Machine-learning estimates, not calculations

Q: What does ML-predicted r2SCAN give for Re(Si) diffusing via V(Si), q = +1 in SiC (P63mc) (4H)?
A: The long-range migration barrier is 5.57 eV.

Task: estimate the surrogate HSE06 result for Ga on the La sublattice and the La_i defect on neighbouring sites in hexagonal La2O3 (remark: shallow levels aren't counted).
Answer: ε(+3/+1) above the valence band maximum 3.8 eV

Q: What does ML-predicted HSE06 give for Lu substituting for Hf next to a single Ni interstitial in monoclinic HfO2 (remark: shallow levels aren't counted)?
A: The thermodynamic charge transition level (0/-1) from the valence band is 3.55 eV.

Q: What does ML-predicted HSE06 give for Zr on B moving with a neighbouring V_B in charge state -1 in BAs (zinc-blende)?
A: The energy barrier for diffusion (excluding formation) is 3.79 eV.

Q: What does ML-estimated HSE06 give for a nearest-neighbor pair of a Li interstitial and Nb replacing a Si atom in low quartz (SiO2) (remark: shallow levels aren't counted)?
A: The transition level above valence band (+2/+1) is 3.38 eV.

Task: estimate the surrogate HSE06 result for the 1NN complex of the C interstitial with interstitial Co in bixbyite In2O3.
Answer: binding energy (positive if they attract) (between neutral defects) 0.86 eV

Task: estimate the surrogate HSE06 result for a Ge_Si substitution paired with a H_i interstitial in hafnon, HfSiO4 (remark: shallow levels aren't counted).
Answer: energy of the +1/-1 transition below the conduction band bottom 2.72 eV

Task: estimate the ML-estimated HSE06 result for an interstitial Ni atom immediately neighbouring an interstitial H atom in quartz-type GeO2.
Answer: energy gain upon H_i(-1) + Ni_i(0) → H_i–Ni_i(-1) 0.63 eV

Q: What does ML-HSE06 give for a Si_Ga substitution beside N in place of one Sb atom in zinc-blende GaSb?
A: The binding energy of the -1 complex is 0.3 eV.

Q: What does ML-estimated HSE06 give for Au substituting for Si paired with a Cl interstitial in diamond cubic Si (Fd-3m)?
A: The stabilization energy of the pair in Au_Si(+1) + Cl_i(+1) → Au_Si–Cl_i(+2) is 0.67 eV.

Task: estimate the surrogate HSE06 result for the 1NN complex of a single C atom replacing O with a single S atom replacing O in monoclinic ZrO2 (remark: shallow levels aren't counted).
Answer: energy of the +4/+2 transition above the valence band top 2.62 eV

Task: estimate the ML-HSE06 result for molybdenum replacing an indium atom next to tin replacing an indium atom in zinc-blende InP (F-43m).
Answer: complex binding energy for total charge +3 -0.54 eV

Q: What does surrogate HSE06 give for a Fe_Ge substitution next to tin at a germanium site in zinc-blende SiGe (an ordered alloy) (remark: shallow levels aren't counted)?
A: The thermodynamic charge transition level (+1/0) from the valence band is 0.17 eV.

Task: estimate the ML-estimated HSE06 result for the 1NN complex of one Sc atom in place of a host In atom with Mg occupying one In site in InGaZnO4 (P2/m) (an ordered alloy) (remark: shallow levels aren't counted).
Answer: thermodynamic charge transition level (0/-1) from the valence band 0.55 eV

Q: What does ML-estimated HSE06 give for N on O's site next to Sr on Al's site in α-Al2O3?
A: The stabilization energy of the pair in N_O(-1) + Sr_Al(-1) → N_O–Sr_Al(-2) is -1.01 eV.

Task: estimate the ML-predicted HSE06 result for a vacancy on the B sublattice as a nearest neighbour of one Nb atom in place of a host B atom in hexagonal BN.
Answer: fixed-charge binding energy (q = +2) 2.7 eV

Task: estimate the ML-predicted HSE06 result for a complex of Al at a Zn site and a C_i interstitial in zinc-blende ZnSe.
Answer: binding energy (positive if they attract) (Al_Zn(+1) + C_i(-1) + e⁻ → Al_Zn–C_i(-1)) 0.92 eV

Q: What does ML-predicted HSE06 give for a complex of Cr in place of one C atom and P in place of one C atom in C (Fd-3m)?
A: The binding energy (attraction positive) for Cr_C(-1) + P_C(0) → Cr_C–P_C(-1) is 1.6 eV.

Q: What does ML-estimated HSE06 give for the nearest-neighbour configuration of one Mo atom in place of a host Ti atom and C on the Sr sublattice in tetragonal SrTiO3?
A: The binding energy (positive if they attract) (C_Sr(+3) + Mo_Ti(+2) → C_Sr–Mo_Ti(+5)) is 0.15 eV.

Q: What does surrogate r2SCAN give for Cr migration by the interstitial mechanism in AlN (P63mc) (wurtzite, charge +1)?
A: The rate-limiting migration barrier is 2.13 eV.

Task: estimate the ML-HSE06 result for Hf on Ga's site next to S on As's site in zinc-blende GaAs.
Answer: binding energy (positive if they attract) (Hf_Ga(+1) + S_As(+1) + 2 e⁻ → Hf_Ga–S_As(0)) 0.3 eV

Task: estimate the ML-HSE06 result for the K_Ga-Be_i pair in wurtzite GaN (remark: shallow levels aren't counted).
Answer: transition level above valence band (+1/0) 0.65 eV

Task: estimate the ML-r2SCAN result for the Se_O-V_O pair carrying total charge 0 in rhombohedral LiTaO3.
Answer: migration barrier 3.46 eV

Task: estimate the ML-estimated DFT-HSE06 result for interstitial vanadium paired with interstitial F in diamond-cubic germanium (remark: shallow levels aren't counted).
Answer: transition level below conduction band (+1/0) 0.3 eV

Q: What does ML-estimated HSE06 give for Ti on the Ga site beside Sc substituting for Ga in β-Ga2O3?
A: The binding energy when E_F lies at the conduction band's bottom is 0.05 eV.

Task: estimate the ML-r2SCAN result for migration of interstitial Ge in GaP (F-43m) (zinc-blende, charge 0).
Answer: kinetic barrier to long-range diffusion 0.69 eV

Task: estimate the ML-estimated HSE06 result for a Be atom at an interstitial site beside a F atom occupying an O site in rutile SnO2.
Answer: pair binding energy at total charge +3 -0.74 eV

Task: estimate the ML-estimated HSE06 result for Lu on Mg's site next to Te on O's site in B1 MgO (remark: shallow levels aren't counted).
Answer: ε(0/-1) − E_V 6.33 eV

Q: What does surrogate HSE06 give for one Lu atom in place of a host Ti atom adjacent to the Al_Ti substitutional defect in rutile TiO2 (remark: shallow levels aren't counted)?
A: The 0/-2 ionization level above the VBM is 0.69 eV.

Q: What does ML-HSE06 give for the Ge_Ca-W_Ca pair in fluorite CaF2?
A: The association energy for Ge_Ca(+2) + W_Ca(+2) → Ge_Ca–W_Ca(+4) is -0.93 eV.

Q: What does estimated r2SCAN give for interstitial Ca diffusion in ZrSiO4 (I41/amd) (zircon-type, charge +2)?
A: The diffusion barrier is 0.25 eV.

Task: estimate the ML-estimated HSE06 result for Ba on Sc's site next to interstitial Sc in bixbyite Sc2O3 (remark: shallow levels aren't counted).
Answer: +2/+1 level relative to the VBM 4.52 eV